Machine-learning estimates, not calculations

crystalline InGaZnO4, with Ga and Zn ordered in rows, nearest-neighbor pair of an extra, interstitial F atom and Ti substituting for Zn by estimated HSE06 -> pair binding energy for a Fermi level at the conduction band's bottom 0.95 eV
β-SiC, single O atom replacing C adjacent to La at a site normally held by Si by surrogate HSE06 -> defect-pair binding energy for La_Si(-1) + O_C(+2) → La_Si–O_C(+1) 2.86 eV
α-quartz SiO2, V_Si vacancy paired with a C_i interstitial by ML-HSE06 -> binding energy at E_F = the valence band's top 4.14 eV
cubic In2O3, Si substituting for In immediately neighbouring As at a site normally held by O by ML-estimated HSE06 -> charge-conserving binding energy for As_O(+1) + Si_In(+1) → As_O–Si_In(+2) 1.13 eV
HfO2 (Pca21), interstitial Ni directly beside Se at a site normally held by O by estimated HSE06 -> stabilization energy of the pair in Se_O(-1) + Ni_i(-2) → Se_O–Ni_i(-3) 0.7 eV
anatase TiO2 (I41/amd), complex of Cl in place of one O atom and a K interstitial by ML-predicted HSE06 -> neutral complex dissociation energy -0.13 eV
beta-Ga2O3 (C2/m), vacancy left by a missing O atom with the Cr interstitial as its nearest neighbour by estimated HSE06 -> fixed-charge binding energy for v_O(0) + Cr_i(0) → v_O–Cr_i(0) 0.75 eV
2H-WS2 (P63/mmc), complex of an Al_W substitution and Mg substituting for W by ML-predicted HSE06 -> binding energy (positive if they attract) (Al_W(-1) + Mg_W(0) → Al_W–Mg_W(-1)) 0.79 eV
2H-AlN, substitutional Zn on the Al sublattice paired with a N interstitial by estimated HSE06 -> charge-conserving binding energy for Zn_Al(0) + N_i(+2) → Zn_Al–N_i(+2) 1.82 eV
rutile GeO2 (P42/mnm), complex of a K atom occupying a Ge site and P on the O site by estimated HSE06 -> defect-pair binding energy for K_Ge(-1) + P_O(+3) → K_Ge–P_O(+2) 5.5 eV
α-Al2O3 (R-3c), vacancy on the Al site paired with a Cr_i interstitial by surrogate HSE06 -> binding energy of the +3 complex 3.16 eV
wurtzite GaN (P63mc), C in place of one Ga atom next to Si in place of one N atom by estimated HSE06 -> binding energy (attraction positive) for C_Ga(+1) + Si_N(+3) → C_Ga–Si_N(+4) 2.58 eV
zinc-blende GaAs (F-43m), Ga_As-F_i pair by ML-estimated HSE06 -> binding energy associated with Ga_As(0) + F_i(-1) → Ga_As–F_i(-1) 0.79 eV
wurtzite BeO (P63mc), Fe on Be's site next to a vacancy of Be by ML-HSE06 -> binding energy for E_F pinned at the conduction band's bottom -1.34 eV
hafnon, HfSiO4, Cu at a site normally held by Hf immediately neighbouring Si on the Hf sublattice by surrogate HSE06 -> binding energy (positive if they attract) (Cu_Hf(-3) + Si_Hf(-1) → Cu_Hf–Si_Hf(-4)) -0.24 eV
2H-MoS2 (P63/mmc), single In atom replacing Mo directly beside the P-on-Mo substitution by estimated HSE06 -> reaction energy gain for In_Mo(-1) + P_Mo(-1) → In_Mo–P_Mo(-2) 0.15 eV
rutile SnO2 (P42/mnm), Sb in place of one Sn atom paired with a Ni atom at an interstitial site by surrogate HSE06 -> binding energy (positive if they attract) (Sb_Sn(+1) + Ni_i(+2) → Sb_Sn–Ni_i(+3)) -0.84 eV
diamond, S_C-F_i pair by ML-predicted HSE06 -> binding energy (attraction positive) for S_C(0) + F_i(-1) → S_C–F_i(-1) 1.03 eV
hexagonal La2O3, Zr substituting for La paired with the Sc_La substitutional defect at nearest-neighbour distance by ML-estimated HSE06 -> binding energy, neutral complex from neutral partners 0.21 eV
cubic AlAs, one Hf atom in place of a host Al atom next to Ti occupying one Al site by ML-predicted HSE06 -> binding energy (positive if they attract) (Fermi level at mid-gap) 0.14 eV
rhombohedral LaAlO3, La monovacancy next to one Zn atom in place of a host La atom by ML-predicted HSE06 -> stabilization energy of the pair in Zn_La(-1) + v_La(-1) → Zn_La–v_La(-2) 0.7 eV
diamond-cubic Ge (Fd-3m), Fe_Ge-In_Ge complex by ML-HSE06 -> E_B (neutral) 0.2 eV
zinc-blende InP, single H interstitial immediately neighbouring the Li_i defect by surrogate HSE06 -> charge-conserving binding energy for H_i(+1) + Li_i(+1) → H_i–Li_i(+2) -0.23 eV
m-ZrO2, extra, interstitial carbon atom next to interstitial nitrogen by ML-estimated HSE06 -> charge-conserving binding energy for C_i(0) + N_i(-1) → C_i–N_i(-1) 1.84 eV